## tetragonal La2YSb2 (lanthanum yttrium antimonide) (No. 127), (2 0 1) slab
ML-RPBE results
ΔE_H (RPBE): -0.87 eV

## tetragonal Ba4AgSe4Cl (No. 85), (1 2 1) slab
ML-r²SCAN results
r2SCAN-calculated adsorption energy E_ads for CH3: 1.64 eV

## BiHgO2Cl (C2/m), (20-1) surface
an ML model of the study of adsorption in HSE06+D4 (starting from r2SCAN's structures) results
hydrogen adsorption energy E_ads at the HSE06-D4 level: 0.46 eV

## monoclinic Pd3AgTe (palladium silver telluride) (No. 11), (1 1 0) slab
ML-RPBE results
ΔE_N (RPBE): 1.76 eV

## trigonal Co4Al5Si (cobalt aluminum silicide) (No. 156), (0001) slab
ML-r²SCAN results
r2SCAN-calculated adsorption energy E_ads for NH3: -1.08 eV

## orthorhombic KSrAl4As4 (potassium strontium aluminum arsenide) (No. 65), (0 1 0) slab
ML-BEEF-vdW, on RPBE's structures results
ΔE_CO* (BEEF-vdW): -0.26 eV

## hexagonal Th5As3Ge (No. 193), (10-10) slab
an ML model of the study of adsorption in HSE06 (starting from r2SCAN's structures) results
S adsorption energy (HSE06): -3.05 eV

## cubic B27As26N (No. 216), (1 1 0) slab
ML-RPBE results
ΔE_ads(CO) at the RPBE level: -1.07 eV

## monoclinic intermetallic Sc3Au2Zn4 (No. 12), (1 3 1) slab
an ML model of the study of adsorption in HSE06 (starting from r2SCAN's structures) results
H adsorption energy (HSE06): -0.64 eV

## CaAl2ZrO6 (P-1), (001) surface
ML-RPBE results
ΔE_ads(OH) at the RPBE level: 2.24 eV

## tetragonal ZnB2GeN4 (No. 121), (0 0 1) slab
an ML model of the study of adsorption in HSE06+D4 (starting from r2SCAN's structures) results
hydrogen adsorption energy E_ads at the HSE06-D4 level: -0.93 eV

## rhombohedral intermetallic Li2Cu3Zn (No. 166), (10-14) slab
ML-RPBE results
ΔE_ads(CO) at the RPBE level: -0.68 eV

## orthorhombic Sc2ZrN3 (scandium zirconium nitride) (No. 71), (0 1 0) slab
ML-BEEF-vdW, on RPBE's structures results
ΔE_ads of H* (DFT, BEEF-vdW): 0.16 eV

## hexagonal Ca10Pt7Si3 (calcium platinum silicide) (No. 193), (10-12) slab
ML-RPBE results
ΔE_N (RPBE): -0.39 eV

## hexagonal intermetallic SrLa2CoNi6 (No. 194), (10-11) slab
ML-r²SCAN results
r2SCAN-calculated adsorption energy E_ads for NH3: -0.87 eV

## triclinic Au2RuS8 (gold ruthenium sulfide) (No. 2), (0 1 0) slab
ML-RPBE results
ΔE_ads(OH) at the RPBE level: 1.08 eV